# Values estimated by a neural network for real and hypothetical materials

| Formula | Space group | Method | Bulk resistivity at room temperature [micro-ohm cm] |
|---|---|---|---|
| BaAu2Sn2 | I4/mmm | ML-DFT-r2SCAN | 22.9 |
| Hf2Cu | I4/mmm | ML-DFT-r2SCAN | 27.3 |
| V$_{4}$B$_{3}$Rh$_{2}$C$_{3}$ | Fmm2 | ML-DFT-PBEsol | 28.1 |
| Ti$_{6}$BBi$_{2}$ | P-62m | ML-DFT-r2SCAN | 77 |